Machine-learning estimates, not calculations

Q: What does ML-DFT-r2SCAN give for La migration by the vacancy mechanism in MgO [Fm-3m] (rock-salt, on Mg's site, paired with a vacancy of Mg, charge -1)?
A: The migration barrier is 2.99 eV.

Task: estimate the ML-predicted DFT-HSE06 result for As on Sn's site next to a vacancy of Sn in α-SnO [P4/nmm].
Answer: pairing energy (Fermi level at the conduction band minimum, energy cost of separating the pair) 0.43 eV

Task: estimate the ML-estimated DFT-HSE06 result for Ti migration by the interstitial mechanism in CdTe [F-43m] (zinc-blende, charge +3).
Answer: migration barrier 1.17 eV

Task: estimate the ML-DFT-HSE06 result for a complex of a substitutional I impurity at the O site and a substitutional Mg impurity at the Y site in bixbyite yttrium oxide.
Answer: pairing energy (I_O (q = +2) + Mg_Y (q = +1) -> (I_O-Mg_Y) (q = +3), energy cost of separating the pair) 1.65 eV

Q: What does ML-DFT-HSE06 give for a complex of a substitutional Mo impurity at the Zr site and a substitutional S impurity at the O site in zircon (ZrSiO4) (remark: shallow levels aren't counted)?
A: The (0/1-) acceptor level above the valence band is 4.97 eV.

Task: estimate the surrogate DFT-HSE06 result for a complex of a substitutional N impurity at the As site and the Cu interstitial in ZB gallium arsenide (remark: shallow levels aren't counted).
Answer: (1+/1-) transition level above the valence band 1.14 eV

Q: What does ML-predicted DFT-HSE06 give for a complex of a substitutional I impurity at the Si site and a substitutional Pd impurity at the Si site in 3C-silicon carbide (remark: shallow levels aren't counted)?
A: The (2+/1+) double donor level above the valence band is 0.71 eV.

Task: estimate the surrogate DFT-HSE06 result for a complex of a substitutional As impurity at the O site and the O vacancy in m-hafnium oxide.
Answer: pairing energy (As_O (q = -1) + V_O (q = +1) -> (As_O-V_O) (q = 0), energy cost of separating the pair) 1.25 eV